These calculated values have been blurred a little, so none is exact

Calculations on vacancy-assisted C on O sites (with V_O) [0] in Sc2O3 (space group Ia-3) (bixbyite) with approximate r2SCAN yield a rate-limiting migration barrier (in all three dimensions) of 2.34 eV.

Calculations on the Cl_C-N_i complex in 4H-SiC with approximate HSE06 (remark: Cl_C–N_i(+2) is lower with its parts further apart; N_i can rearrange into a lower defect) yield an energy released by the reaction Cl_C(+2) + N_i(0) → Cl_C–N_i(+2) of 1 eV.

Calculations on an interstitial H atom adjacent to Si on the Al sublattice in alpha-Al2O3 with approximate HSE06 yield a binding energy (positive if they attract) (Si_Al(+1) + H_i(+1) → Si_Al–H_i(+2)) of 0.1 eV.

With approximate HSE06, we obtain for a complex of hafnium substituting for lanthanum and zirconium in place of one lanthanum atom in hexagonal La2O3 (space group P-3m1) a binding energy (Fermi level at mid-gap) of 0.38 eV.

With approximate HSE06, we obtain for the In_Ga-Be_i complex in alpha-GaN a pair binding energy at total charge +2 of 0.05 eV.

With approximate HSE06, we obtain for a complex of a vacancy on the S sublattice and the H interstitial at nearest-neighbour separation in 2H-MoS2 (space group P63/mmc) a (+1/0) level measured from the valence band maximum of 0.19 eV.

Calculations on the first-neighbour pair formed by one Sc atom in place of a host Hf atom and the N_O substitutional defect in monoclinic HfO2 with approximate HSE06 yield a CBM-referenced depth of ε(+1/-2) of 3.47 eV.

With approximate HSE06, we obtain for the N_O-Y_Hf pair in Hf0.5Zr0.5O2 in hafnia's polar orthorhombic form, with Hf and Zr in alternate (001) planes a neutral binding energy of 1.84 eV.

Calculations on the N-on-O substitution and the Y-on-Zr substitution on neighbouring sites in ZrSiO4 (space group I41/amd) with approximate HSE06 yield a binding energy with pair and constituents neutral of 1.67 eV.

Calculations on the first-neighbour pair formed by one Au atom in place of a host Si atom and Ga at a site normally held by Si in silicon with approximate HSE06 yield a complex binding energy with E_F at the conduction band's bottom of 0.48 eV.

With approximate HSE06, we obtain for a complex of S on the N site and S substituting for N in wurtzite AlN (space group P63mc) a binding energy of the pair in charge state -1 of 0.55 eV.

Calculations on the Zr-on-Si substitution next to a vacancy left by a missing O atom in alpha-quartz SiO2 with approximate HSE06 yield a complex binding energy, Zr_Si(0) + v_O(0) → Zr_Si–v_O(0) of -0.02 eV.

With approximate HSE06, we obtain for Ge occupying one Y site with the O vacancy as its nearest neighbour in bixbyite Y2O3 a pair binding energy (Ge_Y(-1) + v_O(0) → Ge_Y–v_O(-1)) of 1.26 eV.

With approximate r2SCAN, we obtain for the Ta interstitial in charge state +5 in TiO2 (space group P42/mnm) (rutile) (remark: r2SCAN's barrier changed by -0.34 eV from the smaller supercell to the larger, so it may not be converged in the cell's size; In r2SCAN another form that isn't compact lies up to 0.2 eV below the one that the barrier counts from) a diffusion barrier (within the (0 0 1) plane) of 1.58 eV.

With approximate HSE06, we obtain for C on B's site next to O on N's site in bulk hexagonal BN an energy released by the reaction C_B(-1) + O_N(-1) → C_B–O_N(-2) of 2.17 eV.

With approximate HSE06, we obtain for a single O vacancy as a nearest neighbour of Zn at a site normally held by Ga in InGaZnO4 (space group P2/m) (an ordered alloy) a binding energy (positive if they attract) (Fermi level at the conduction band's bottom) of -0.05 eV.